Estimated by a model fitted to DFT

ML-predicted hybrid DFT (HSE06) predicts that interstitial Cu next to interstitial vanadium (V, which isn't a vacancy) in diamond cubic Si [Fd-3m] has an E$_{bind}$ (positive means attraction) for (Cu$_{i}$-vanadium$_{i}$)$^{+1}$ formed from Cu$_{i}^{+1}$ + vanadium$_{i}^{0}$ of 0.59 eV.
estimated hybrid DFT (HSE06) gives the Si$_{In}$-B$_{Ga}$ complex in CuAu-type In$_{0.5}$Ga$_{0.5}$As (ordered alloy) an E$_{bind}$ (positive means attraction) for neutral pair from neutral constituents of -0.13 eV.
ML-predicted hybrid DFT (HSE06) predicts that the Na$_{Zr}$-B$_{Zr}$ complex in monoclinic zirconium(IV) oxide (remark: shallow levels aren't counted) has a (+1/0) donor level above the valence band of 0.61 eV.
estimated hybrid DFT (HSE06) predicts that Be migration by the interstitial mechanism in WS2 [P63/mmc] (bulk 2H, charge +2) has a migration barrier of 0.67 eV.
ML-estimated hybrid DFT (HSE06) predicts that Ga on Si's site next to Mg on Ge's site in zinc-blende SiGe [F-43m] (an ordered alloy) has an E$_{bind}$ (positive means attraction) for (Ga$_{Si}$-Mg$_{Ge}$)$^{-3}$ formed from Ga$_{Si}^{-1}$ + Mg$_{Ge}^{-2}$ of -0.98 eV.
ML-estimated DFT (r2SCAN) predicts that P$_{i}$ diffusion in diamond-cubic germanium (charge state 0) has a migration barrier of 0.43 eV.
ML-estimated hybrid DFT (HSE06) gives Br replacing As neighboring As on the Ga site in zinc-blende gallium arsenide [F$\bar{4}$3m] an E$_{bind}$ (positive means attraction) for n-type limit, E$_F$ = E$_c$ of 1.15 eV.
surrogate DFT (r2SCAN) predicts that Cr migration by the interstitial mechanism in YOF [R-3m] (rhombohedral, charge +1) has a migration barrier of 2.08 eV.
estimated hybrid DFT (HSE06) predicts that a defect pair of vanadium at an interstitial site and a substitutional hafnium impurity at the gallium site in beta-gallium sesquioxide has an E$_{bind}$ (positive means attraction) for neutral pair from neutral constituents of 0.13 eV.
surrogate DFT (r2SCAN) predicts that Mn migration by the interstitial mechanism in HfSiO4 [I41/amd] (zircon-type, charge +1) has a migration barrier of 0.61 eV.
surrogate hybrid DFT (HSE06) predicts that the H$_{i}$-Ti$_{Hf}$ complex in monoclinic hafnium(IV) oxide [P2$_1$/c] has an E$_{bind}$ (positive means attraction) for (Ti$_{Hf}$-H$_{i}$)$^{-3}$ formed from Ti$_{Hf}^{-2}$ + H$_{i}^{-1}$ of -0.36 eV.
ML-predicted DFT (r2SCAN) gives Ru$_{i}$ diffusion in zinc-blende gallium monophosphide (charge state 0) a migration barrier of 0.92 eV.